Estimated by a model fitted to DFT

ML-estimated r2SCAN+rVV10 predicts that P63/mmc Re(10-11) on P63/m AcCl3(10-10) (remark: this method failed a lab check: work of separation) has an interface separation energy of 0.76 J m⁻².